Estimates for ideal, clean interfaces

Q: What does ML-r2SCAN+rVV10 give for Pm-3m LaMg(110) on P-4m2 InGaP2(112) [zincblende (110)] (remark: this method failed a lab check: work of separation)?
A: The work of separation per unit area is 2.23 J m-2.

Q: What does ML-r2SCAN+rVV10 give for TiTe<sub>2</sub>(0001) [P-3m1]/TiO<sub>2</sub>(100) [P4<sub>2</sub>/mnm] (remark: this method failed a lab check: work of separation)?
A: The work of separation per unit area is 0.22 J m-2.

Task: estimate the ML-r2SCAN+rVV10 result for ScRh<sub>3</sub>(110) [Pm-3m]/Cr<sub>5</sub>B<sub>3</sub>(101) [I4/mcm].
Answer: work of separation per unit area 5.5 J m-2

Task: estimate the ML-r2SCAN+rVV10 result for Pm-3m NbIr3(110) on C2/m Sr2Ru3O10(100).
Answer: work of separation per unit area 3.1 J m-2

Task: estimate the ML-r2SCAN+rVV10 result for In(101) on top of ZrSi(210) (FeB type) (remark: this method has passed no lab check, and failed one on pairs that react).
Answer: interface separation energy 1.67 J m-2

Task: estimate the ML-r2SCAN+rVV10 result for Fm-3m HoTe(100) on P42/mnm Ti2N(110).
Answer: work of separation per unit area 2.15 J m-2

Task: estimate the ML-r2SCAN+rVV10 result for Pm-3m LuPd(100) on Fm-3m TbAs(100).
Answer: work of separation per unit area 2.05 J m-2

Q: What does ML-r2SCAN+rVV10 give for LaRh<sub>2</sub>(111) [Fd-3m]/BaO<sub>2</sub>(001) [I4/mmm] (remark: this method failed a lab check: work of separation)?
A: The work of separation per unit area is 2.8 J m-2.

Q: What does ML-r2SCAN+rVV10 give for WB(001) [I4<sub>1</sub>/amd]/Rb<sub>2</sub>S<sub>5</sub>(001) [P2<sub>1</sub>2<sub>1</sub>2<sub>1</sub>] (remark: this method failed a lab check: work of separation)?
A: The work of separation per unit area is 1.4 J m-2.

Q: What does ML-r2SCAN+rVV10 give for Al(111) on top of V-terminated V<sub>2</sub>AlC(0001) (211 MAX type) (remark: this method has passed no lab check, and failed one on pairs that react)?
A: The interface separation energy is 4.38 J m-2.

Task: estimate the ML-r2SCAN+rVV10 result for Pnnm Zr2Se(010) on I4/mmm Pa(110).
Answer: work of separation per unit area 2.84 J m-2

Q: What does ML-r2SCAN+rVV10 give for ScAl<sub>3</sub>(111) [Pm-3m]/NiSb<sub>2</sub>(010) [Pnnm]?
A: The work of separation per unit area is 1.56 J m-2.

Task: estimate the ML-r2SCAN+rVV10 result for Ag<sub>2</sub>SiS<sub>3</sub>(10-1) [P2<sub>1</sub>/c]/Li<sub>2</sub>O(111) [Fm-3m].
Answer: work of separation per unit area 0.33 J m-2

Q: What does ML-r2SCAN+rVV10 give for I4/mcm Mo5Si3(100) on P63mc AlN(10-10) (remark: this method failed a lab check: work of separation)?
A: The work of separation per unit area is 2.55 J m-2.

Q: What does ML-r2SCAN+rVV10 give for YbPd(111) [Pm-3m]/ScB<sub>2</sub>(0001) [P6/mmm]?
A: The work of separation per unit area is 4.06 J m-2.

Q: What does ML-r2SCAN+rVV10 give for SrHg(110) [Pm-3m]/Zn(0001) [P6<sub>3</sub>/mmc]?
A: The work of separation per unit area is 1.41 J m-2.